Predictions of a model fitted to DFT for materials that may not exist (not simulated directly)

| formula | symmetry | theory | highest phonon frequency [cm-1] |
|---|---|---|---|
| RbYbO2 | R-3m | ML-DFT (r2SCAN) | 511 |
| Cs2SrPuO6 | Fm-3m | ML-DFT (r2SCAN) | 733 |